Approximate values from a learned model for possibly hypothetical materials (not calculations).

## Ga0.1875In0.8125As/GaP0.75As0.25 interface (substrate: GaAs(001))
ML-HSE06+SOC results
remark: this method failed a lab check
valence-band edge of In0.8125Ga0.1875As above that of GaAs0.25P0.75: 0.5 eV

## a-Ga31.6Al8.4O60
ML-r2SCAN+rVV10 results
remark: a learned potential made the glass
elastic modulus: 124 GPa

## AuHf3C in #12
ML-DFT-r2SCAN results
ΔH_f: -0.7 eV per atom

## Cd2SeS in P-4m2
ML-G0W0 with spin-orbit coupling results
estimated band-gap energy: 1.9 eV

## a-SiO2/a-HfO2 heterostructure with a ternary oxide interlayer of 75 cation% Ce and 25 cation% Ge
ML-DFT-r2SCAN results
remark: a learned potential made the glass; this method failed a lab check; the HfO2 is largely crystalline
change in threshold voltage: -0.47 V

## Mn3La4Sb8 in #121
ML-DFT-HSE06 results
estimated band-gap energy: 0.0 eV

## amorphous La0.5Ti0.5O1.5N0.17 on GaN
ML-r2SCAN with hybrid band edges results
remark: a learned potential made the glass; this method failed a lab check
conduction-band edge of La0.5Ti0.5O1.5N0.17 above that of GaN: 1.2 eV

## CdSb in #129, (101) slab
ML-DFT-r2SCAN results
surface formation energy: 0.3 J/m^2

## Zr7Cu4S16 in #160
ML-DFT-PBEsol results
clamped-ion dielectric permittivity ε(∞): 12

## Sr2ZnN2(110) on top of trigonal La2O3(0001), lattice match 2
ML-r2SCAN+rVV10 with HSE06 band edges results
valence-band edge of Sr2ZnN2 above that of La2O3: 1.8 eV

## NbYO4 in #88, Zr_Y, in the growth that favours it most
ML-r2SCAN with HSE06 band edges results
remark: further charges may be stable
formation energy (E_F = E_g/2): -1.0 eV

## Al4TaHf in #216
ML-DFT-r2SCAN results
bulk modulus B_0: 146 GPa